# Properties predicted by machine learning (not calculations)

compound & symmetry & system & theory & frequency below which heat is carried (90%) [cm-1] \\
\hline
AgCrHfS4 & P2 & at 300 kelvin & ML-r2SCAN+rVV10 & 211 \\
Y2CoSiO6 & P21/c & at 300 kelvin & ML-r2SCAN+U & 221 \\
ZrRu2O6 & P42/mnm & at 300 K & ML-r2SCAN+U & 214 \\
Ge4SiO4TeSe5 & P-4 & at 300 kelvin & ML-r²SCAN & 128 \\
Sr2ZnSbP & P21/m & at 300 kelvin & ML-r2SCAN+rVV10 & 100 \\
Ca3AlN3 & Pnma & at 300 kelvin & ML-r²SCAN & 256 \\
MgCdTe2 & P3m1 & at 300 kelvin & ML-r2SCAN+rVV10 & 65 \\
NaDy3Bi6O14 & R-3m & at 300 kelvin & ML-r²SCAN & 156 \\
Ni2CrSbO6 & Fm-3m & at 300 kelvin & ML-r2SCAN+U & 201 \\
TlBiTe2 & R-3m & at 300 kelvin & ML-r2SCAN+rVV10 & 86 \\
SmCrTeO6 & P-31c & at 300 K & ML-r2SCAN+U & 227 \\
KAg2YSi6O15 & Imma & at 300 K & ML-r²SCAN & 388 \\
Ba3Zr2Sc6SiGe9O36 & P21/m & at 300 kelvin & ML-r²SCAN & 205 \\
BaCa2As2 & P-3m1 & at 300 kelvin & ML-r2SCAN+rVV10 & 116 \\
Rb2Ag10TeSe6S & P1 & at 300 kelvin & ML-r2SCAN+rVV10 & 82 \\
Ba3Sr9In4O16F4 & P422 & at 300 kelvin & ML-r²SCAN & 262 \\
Ca2Ge3O8 & C2/m & at 300 kelvin & ML-r²SCAN & 203 \\
Li2GeTe2Se & Cmc21 & at 300 kelvin & ML-r²SCAN & 70 \\
Sr2PoO & R-3m & at 300 kelvin & ML-r²SCAN & 116 \\
SrPS4 & P-1 & at 300 kelvin & ML-r2SCAN+rVV10 & 103 \\
La4Pt2ThTe8 & I-4 & at 300 K & ML-r2SCAN+rVV10 & 82 \\
Ba2InO3Cl & P4/nmm & at 300 kelvin & ML-r²SCAN & 281 \\
PbSiO3 & I4/m & at 300 kelvin & ML-r²SCAN & 440 \\
CaZn4TeWS6 & C2/c & at 300 kelvin & ML-r2SCAN+rVV10 & 116 \\